Neural-network predictions for known or invented materials:

ML-HSE06 run on Cs2GeSi (space group I-4c2) finished: estimated band gap = 1.71 eV
ML-HSE06 run on LiScSiO4 (space group Pnma) finished: estimated band gap = 6.63 eV
ML-HSE06 run on tetragonal P4 Se8 Si1 (space group P-4) finished: estimated band gap = 2.13 eV
ML-HSE06 run on monoclinic As8 Co15 Cr3 P12 U2 (space group Pm) finished: estimated band gap = 0.00 eV
ML-HSE06 run on VIn3Cu4Sn2S12 (space group P-1) finished: estimated band gap = 1.36 eV
ML-HSE06 run on rhombohedral Cd1 N3 O6 Rb1 (space group R3) finished: estimated band gap = 4.12 eV
ML-GW (G₀W₀@r2SCAN) run on C5H8BrIN2OS (space group P-1) finished: estimated band gap = 4.81 eV
ML-HSE06 run on Sr3W4O15 (space group I213) finished: estimated band gap = 4.92 eV
ML-HSE06 run on Al3FeAgMo3O14 (space group P-3m1) finished: estimated band gap = 1.99 eV
ML-HSE06 run on monoclinic F8 Lu2 Sr1 (space group C2/m) finished: estimated band gap = 9.48 eV
ML-HSE06 run on rhombohedral As12 Cd1 Mn2 Se21 (space group R32) finished: estimated band gap = 1.13 eV
ML-HSE06 run on monoclinic Ge1 Sb3 Se2 Y6 (space group C2/m) finished: estimated band gap = 0.00 eV
ML-HSE06 run on BaCeSb2 (space group R-3m) finished: estimated band gap = 0.69 eV
ML-HSE06 run on monoclinic K1 Mo2 O8 Sb1 (space group C2/c) finished: estimated band gap = 3.48 eV
ML-HSE06 run on orthorhombic In1 Ta5 (space group Cmmm) finished: estimated band gap = 0.00 eV
ML-GW (G₀W₀@r2SCAN) run on monoclinic Mn3 O8 Zn2 (space group C2/m) finished: estimated band gap = 3.00 eV